# Output of a DFT surrogate for real and hypothetical materials (not calculations)

Calculations on Ti3Ir2In3 in P-62m with ML-r2SCAN, from the Fermi surface yield a mean plasma energy ħω_p of 2.60 eV.
With ML-r2SCAN with HSE06 band edges, we obtain for a Bi(W) center in Bi2W3O12 in P2_1/c, #14 (remark: further charges may be stable) a (0/-) acceptor level above the valence band of 0.87 eV.
With ML-r2SCAN+rVV10 with HSE06 band edges, we obtain for a film of HfSe2(0001) on monoclinic AlTaO4(20-1) a valence-band offset (HfSe2 minus AlTaO4) of 0.90 eV.
With ML-DFT (r2SCAN), we obtain for the (100) Y2PtGa3 surface in Cm, #8 a surface energy of 1.30 J m⁻².